Machine-learning estimates, not calculations

formula, functional, work of separation [J/m²]
hexagonal Pm(0001) deposited on tetragonal ZrH2(101), ML-estimated r²SCAN+rVV10, 1.99
hexagonal Re(10-10) deposited on body-centered cubic W(100), ML-estimated r²SCAN+rVV10, 5.66